| crystal | symmetry | system | method | remark | result |
|---|---|---|---|---|---|
| amorphous Er0.7Al0.3O0.91N0.39 on monolayer MoSe2 | - | - | ML-r2SCAN with hybrid band edges | a learned potential made the glass; this method failed a lab check; 4f levels left out | conduction band lineup (Er₀.₇Al₀.₃O₀.₉₁N₀.₃₉ measured from MoSe₂) 2.41 eV |
| orthorhombic AgAl₁₁O₁₇ | Cmcm | substitutional As impurity at the O site (As_O) | ML-HSE06 | further charges may be stable | ε(+/0) − Ev 1.79 eV |
| monolayer SnS2 on TaSe2 | - | - | ML-r2SCAN+rVV10 with HSE06 band edges | this method failed a lab check | n-SBH 0.65 eV |
| Cu–W–B metallic glass (52 at.% Cu, 25 at.% W and 23 at.% B) | - | - | ML-r2SCAN | a learned potential made the glass; the modulus is about 15% above a fully relaxed glass's | modulus of elasticity in tension 152 GPa |
| rhombohedral CaY₄ReIr₂AlH₂₄ | R3m | - | ML-r2SCAN | - | ΔHf -0.55 eV atom⁻¹ |
| (0001)-oriented rhombohedral Zr₃Ta₂C₅ surface | R3̄m | - | ML-r2SCAN | - | surface energy γ 3.60 J m⁻² |
| Fm3̄m CaF₂ (110)/Fm3̄m SrS (100) | - | - | ML-r2SCAN+rVV10 with HSE06 band edges | - | valence band lineup (CaF₂ measured from SrS) -4.62 eV |
| trigonal Zn₃Ga₁₀Ni₁₃Pt₄ | P3̄ | - | ML-r2SCAN | - | shear modulus 51 GPa |
| tetragonal MgO₂ | I4/mmm | neutral Mg vacancy defect (v_Mg), under magnesium-rich conditions | ML-r2SCAN | - | formation energy 8.08 eV |
| Eu2AlTiO6 | P21/c | - | ML-r2SCAN | - | ΔHf -3.41 eV atom⁻¹ |
| tetragonal Y₉Mg₅Pt₄ | P4/mmm | - | ML-r2SCAN | - | predicted Eg 0.00 eV |
| (100)-oriented orthorhombic Ag₃S₄Pb surface | Cmcm | - | ML-r2SCAN | - | surface energy γ 0.29 J m⁻² |